Estimates from a network trained on simulations (not calculations)

| compound | symmetry | theory | bulk resistivity at room temperature [micro-ohm cm] |
|---|---|---|---|
| Li₂MgZr₂Sc₄Zn₁₀Ga₂ | Cmcm | ML-r²SCAN | 47 |
| Zr2TaZn2 | C2/m | ML-r²SCAN | 78 |
| SmPdGe | Pnma | ML-r²SCAN | 59 |
| BaSr₃Ti₈Ge₆P₂ | Cmcm | ML-r²SCAN | 85 |
| Zr₅Fe₃O | P6₃/mcm | ML-r²SCAN | 158 |
| Ba2SrGa | P4/mmm | ML-r²SCAN | 59 |
| MgAu₃ | Pm3̄m | ML-r²SCAN | 6 |
| Li₂Hg₅Cd₅ | C2/m | ML-r²SCAN | 17 |
| LuLa | Pm3̄m | ML-r²SCAN | 49 |
| SmZnGaN | P4/nmm | ML-r²SCAN | 26 |
| YSc2GaO | P4/mmm | ML-r²SCAN | 39 |
| MnAl3Ge | I4/mmm | ML-r²SCAN | 37 |
| Tb4PtSr12 | Im-3m | ML-r²SCAN | 87 |
| Pb₅S₆ | R3̄m | ML-r²SCAN | 119 |
| Hf₆Zr₂TaN₇ | C2/m | ML-r²SCAN | 44 |
| DyRh₂Al₂ | I4/mmm | ML-r²SCAN | 15 |
| BaCaPb₂ | P6₃/mmc | ML-r²SCAN | 86 |
| Nb2V3Sc | P63/mmc | ML-r²SCAN | 130 |
| Ta₂O₃F₃ | P1̄ | ML-r²SCAN | 34 |
| ScTi₂Cu₃Rh₆ | C2 | ML-r²SCAN | 18 |
| Ca₂Hg₇ | P3̄m1 | ML-GGA-PBEsol | 39 |
| TiNb₆Ge₆ | P6/mmm | ML-GGA-PBEsol | 59 |
| ScTi₃C₃N | R3m | ML-GGA-PBEsol | 17 |
| Mg₄MnRh₅ | P4/mmm | ML-PBEsol + spin-orbit coupling | 11 |
| Sn6Ge | C2/c | ML-GGA-PBEsol | 23 |
| IrSc₃Bi₈ | P2/m | ML-GGA-PBEsol | 44 |
| Zr4NiBi2 | I4/mcm | ML-r²SCAN | 109 |
| Gd₁₂Nb₃Te₄C₂Se₁₀ | R3 | ML-r²SCAN | 160 |
| MnAg₃ | Pm3̄m | ML-GGA-PBEsol | 7 |
| Ir2Ga | P63/m | ML-r²SCAN | 58 |
| Ga₃Sc₂Mo | P2₁/m | ML-GGA-PBEsol | 61 |
| NaHf₂Zr₂U₂P₇ | Pmm2 | ML-r²SCAN | 51 |